antimony (0001)/calcium fluoride (110) | ML-r2SCAN+rVV10 with HSE06 band edges | electron barrier: 5.30 eV
Hf2Ti4Si6P3Pd15 [R3] | ML-r2SCAN+rVV10 | formation energy: -0.76 eV per atom